Estimates, from a fitted model

Columns: ML-estimated Debye characteristic temperature [K]; ML-estimated volume per atom [Å³]; ML-estimated Young's modulus [GPa]; ML-estimated thermal conductivity [W/(cm K)]; ML-estimated highest zone-center phonon frequency [cm-1]
B0.88Hf0.12 (No. 229) | 688 8.51 323 0.37 1177
Ga6Cr3Mn2 | 355 14.24 145 0.064 280
Ba5Sn5Pb | 168 37.6 44.9 0.0062 159
KN2H5 (No. 62) | 355 10.62 28.8 0.026 3529
YGd2Al20 | 416 18.54 115 0.21 382
Hf3Tl7CrSe11 | 141 27.1 37.2 0.0047 242
LiGa2Si | 403 17.46 100 0.062 354
Pr3O | 215 25.2 78 0.10 254